Provenance: each value below was estimated by a machine-learned model emulating the named method, and none was calculated or measured. Some random noise has been added.

For Sc substituting for Zr as a nearest neighbour of one Al atom in an interstitial position in HfZrO4, the pair stabilization energy (energy saved by combining two neutral defects into a neutral complex) at the estimated HSE06 level of theory is about 5.3 eV.
For one Cr atom in an interstitial position at the interface of ZrGe on Ge(110) (remark: an idealized interface), estimated r2SCAN gives the segregation energy per dopant atom as -3.10 eV.
The binding energy that estimated HSE06 assigns to a defect pair in SiGe, ordered as zinc blende (the real alloy is random) with the O interstitial next to Mg on the Ge sublattice (remark: all defects neutral) is about 1.8 eV.
The estimated r2SCAN value of the interfacial segregation energy (energy at the preferred interface site, taking the semiconductor interior as zero) for a single Sc interstitial at the interface between Ir2Si and Si(110) (remark: an idealized interface) is -2.6 eV.
The pairing energy (isolated neutral defects minus neutral pair, positive if bound) obtained with estimated HSE06 for the Mn interstitial next to O on the As sublattice in InGaAs2 is 1.1 eV.
As for an extra N atom between lattice sites at the buried interface of V3Si-covered SiGe(001) (remark: an idealized interface), the interface segregation energy (referenced to the dopant inside the semiconductor, negative if the best interface site attracts it) with estimated r2SCAN comes out at -2.46 eV.
Within the estimated r2SCAN approximation, the dopant segregation energy (positive if the dopant prefers the semiconductor interior to every interface site) for the Al interstitial in the interfacial region of Cr3Si/Si(001) (remark: an idealized interface) takes the value about -1.90 eV.
In the case of substitutional S sitting between the C49-TiSi2 film and the SiGe(001) surface (remark: an idealized interface), the bulk-to-interface transfer energy (dopant energy at the best interface site minus that in the semiconductor) from estimated r2SCAN is -3.6 eV.
The estimated HSE06 functional places the neutral complex binding energy for Se on the Si sublattice in the first coordination shell of the P-on-Ge substitution in SiGe, ordered as zinc blende (the real alloy is random) at 0.7 eV.
Applied to the Al_Si substitutional defect at an interface site in the Sb (arsenic type)/Si(111) stack (remark: an idealized interface), estimated r2SCAN gives the bulk-to-interface segregation energy as -0.89 eV.
For a complex of the Hf interstitial and substitutional N on the Ge site at nearest-neighbour separation in SiGe, ordered as zinc blende (the real alloy is random), the pair stabilization energy (energy saved by combining two neutral defects into a neutral complex) expected from estimated HSE06 is 2.55 eV.
Using estimated r2SCAN, we find that the segregation energy (negative when the best interface site is more stable than a site inside the semiconductor) for one Te atom in place of a host Si atom at the interface between ScPd2Ga and Si(001) (remark: an idealized interface) is -1.6 eV.
Our estimated HSE06 estimate of the binding energy (drop in energy from two distant neutral defects to one neutral pair) for In at a site normally held by Si and an interstitial Co atom on neighbouring sites in SiGe is about 1.44 eV.
Our estimated r2SCAN estimate of the relaxed work of separation (cost per unit area of detaching the film, with the impurity on the more favourable face) for the Sc(0001)-on-ζ-Fe2N-type W2C(111) interface carrying B impurities at 6.8e14 cm⁻² (remark: not checked against measurements) is 3.7 J/m2.
For the Na_i defect directly beside Ta at a site normally held by Ge in SiGe, ordered as zinc blende (the real alloy is random), estimated HSE06 gives the pair binding strength (energy by which the neutral pair lies below its separate neutral constituents) as about 0.73 eV.
The estimated HSE06 prediction for the pair binding energy (energy of the isolated neutral defects minus that of the neutral pair) of the nearest-neighbour configuration of interstitial H and one Se atom in place of a host Si atom in Si (Fd-3m) is about 1.2 eV.
Next is the La-on-W substitution paired with Si occupying one Se site at nearest-neighbour distance in WSe2 (P63/mmc) (remark: all defects neutral), where estimated HSE06 puts the binding energy at about 0.5 eV.
In this work, the work of separation (relaxed separated slabs minus the joined interface, per unit area, with the impurity on its preferred side) for the Ga(010)/rutile-type MgF2(100) boundary decorated with 2/3 ML of Zr (remark: not checked against measurements) at the estimated r2SCAN level is 0.2 J/m².
